To the reader: each result here is what a machine-learned model estimates the named functional would give, not a calculation or measurement. Some random noise has been added.

This section concerns oxygen substituting for germanium adjacent to gold in an interstitial position (O(Ge)–Au(i)) in zinc-blende Si0.5Ge0.5 (modeled as an ordered alloy), whose binding energy (positive if they attract) (between neutral defects) in estimated HSE06 is 2.6 eV.
For reference, the estimated r2SCAN relaxed separation work for tungsten(110) deposited over N at an areal density of 2.4 nm^-2 on B-terminated aluminium diboride-structured scandium diboride (11-21) (remark: not checked against measurements) is 4.1 J/m^2.
With exchange and correlation described by estimated HSE06, the pair binding energy for neutral defects (energy released on pairing) for the gold-silver pair (Au_{i}–Ag_{Ge}) in zinc-blende Si0.5Ge0.5 (an ordered alloy) is 1.8 eV.
The binding energy (positive if they attract) (between neutral defects) obtained with estimated HSE06 for a vacancy of P next to La on In's site in zinc-blende InP (F-43m) is about 1.36 eV.
The estimated HSE06 neutral complex binding energy for Zr at a site normally held by Te with the Cr adatom as its nearest neighbour in ML molybdenum ditelluride is 1.7 eV.
Question: For interstitial Ta next to interstitial W in HfZrO4 (Pc, an ordered alloy), what is the complex binding energy (energy cost of separating the pair) for neutral pair from neutral constituents in estimated HSE06? Answer: 1.1 eV.
Estimated r²SCAN+rVV10 predicts the work of separation for rutile-structured ruthenium dioxide (101) coated with ruthenium(0001), with 8.2 atoms of Cr per square nanometre at the boundary (remark: this method has passed no lab check, and failed one on pairs that react) to be 3.4 J/m^2.
Going by estimated HSE06, the interstitial-to-cluster binding energy for a single vanadium interstitial trapped by a vacant site bordered by two Zn in substitutional positions in silicon (remark: all defects neutral) should be 2.47 eV.
Estimated segregation energy per dopant atom for the niobium digermanide (CrSi2 type)/SiGe(110) interface with the Nb interstitial (remark: an idealized interface) (estimated r2SCAN): -2.6 eV.
In this work, the binding energy of the complex for neutral pair from neutral constituents (energy released on pairing) for a N interstitial paired with vanadium replacing B in h-boron nitride (#194) at the estimated HSE06 level is about 4.61 eV.
The estimated r2SCAN value of the interface segregation energy for an extra Hf atom between lattice sites at the silicon(001) face beneath a layer of yttrium diboride (remark: an idealized interface) is about -2.63 eV.
For one C atom in an interstitial position at the interface that silicon(001) forms with tungsten disilicide (remark: an idealized interface), we find the estimated r2SCAN interface segregation energy (lowest-energy interface site minus semiconductor bulk site) to be -2.6 eV.
Going by estimated r2SCAN, the interfacial segregation energy (energy at the preferred interface site, taking the semiconductor interior as zero) for an interstitial Cr atom at the interface of silicon(111) with an overlayer of cobalt monosilicide (remark: an idealized interface) should be -1.94 eV.
For the complex formed by B at an interstitial site and the Cu vacancy in cuprite Cu2O, the complex binding energy for neutral defects (positive means attraction) expected from estimated HSE06 is 2.5 eV.
The estimated r²SCAN+rVV10 result for the work of separation of a layer of palladium(111) on a substrate of wurtzite-structured zinc oxide (11-20) with 1.3e15 N atoms per square centimetre sandwiched between them (remark: this method failed a lab check: a work of adhesion's change between two substrates) is about 0.46 J/m^2.
With exchange and correlation described by estimated r²SCAN+rVV10, the work of separation for titanium nitride (001) on La-terminated X1 oxyorthosilicate-structured lanthanum oxyorthosilicate (010) with 0.65 ML of H between them (remark: this method failed a lab check: a work of adhesion's change between two substrates) is 1.00 J/m^2.
With estimated r2SCAN, the segregation energy for the O_i defect at an interface site in the tin/SiGe(001) stack (remark: an idealized interface) is -0.3 eV.
The total binding energy (neutral cluster relative to all its separate neutral parts, positive if bound) for a single Sb3ZnV defect in diamond cubic Si, according to estimated HSE06, is 6.7 eV.
